Compound	Symmetry	Method	Remark	Predicted bandgap [eV]
GdBe6As3H4O16	P-1	ML-GW (G₀W₀@r2SCAN)	-	7.64
rhombohedral ordered Sc0.5Al0.5N	R-3m	ML-hybrid DFT (HSE06)	-	2.44
triclinic ordered Ba0.5Sr0.5AgP	P-1	ML-hybrid DFT (HSE06)	-	0.78
orthorhombic Na7TaAs4	Pmn21	ML-hybrid DFT (HSE06)	-	1.87
orthorhombic Zr3AgN	Imma	ML-hybrid DFT (HSE06)	-	0.00
Si28H32O4La2	P-1	ML-hybrid DFT (HSE06)	-	2.45
triclinic SrMn2AsN2	P-1	ML-hybrid DFT (HSE06)	-	0.47
SrMnGaSi5P2	P3m1	ML-hybrid DFT (HSE06)	-	0.00
tetragonal NaCeSe2	I4/mcm	ML-HSE06+D3	-	2.58
monoclinic Ba2GeS4	P21	ML-DD-RSH-CAM with spin-orbit coupling	-	4.35
BaHoRhSe3	Cmcm	ML-hybrid DFT (HSE06)	4f levels left out	0.00
tetragonal Ba2TeCl2	I4/mmm	ML-GW (G₀W₀@r2SCAN)	-	4.02
rhombohedral Ba2La2NiTe2O12	R-3	ML-hybrid DFT (HSE06)	-	4.74
triclinic Tl2Pb2Te3	P1	ML-hybrid DFT (HSE06)	-	0.86
Y4O4Te3	Amm2	ML-DD-r2SCANH with spin-orbit coupling	-	1.11
Mg6TeSeO12	P4/n	ML-hybrid DFT (HSE06)	-	4.24